These calculated values have been blurred a little, so none is exact

Calculations on vacancy-assisted diffusion of substitutional Si on Hf sites in HfO2 in Pca2_1, orthorhombic (polar orthorhombic, net charge -4) with approximate DFT-r2SCAN yield a migration barrier (along [1 0 0]) of 3.39 eV.